Machine-learning estimates, not calculations

[ML-HSE06] C (space group Fd-3m), nearest-neighbor pair of nitrogen replacing a carbon atom and a Bi_C substitution (remark: shallow levels aren't counted): transition level above valence band (-1/-2) = 4.97 eV
[ML-estimated HSE06] 4H-SiC, first-neighbour pair formed by Cl on the C sublattice and the Cl_C substitutional defect: binding energy for Cl_C(0) + Cl_C(0) → Cl_C–Cl_C(0) = 1.17 eV
[ML-HSE06] hafnon, HfSiO4, one Sn atom in place of a host Hf atom and Ti substituting for Hf on neighbouring sites: binding energy of the complex formed via Sn_Hf(0) + Ti_Hf(0) → Sn_Hf–Ti_Hf(0) = -0.02 eV
[ML-HSE06] zircon, ZrSiO4, nearest-neighbor pair of a Cu_i interstitial and Y substituting for Zr: pair binding energy at total charge 0 = 0.5 eV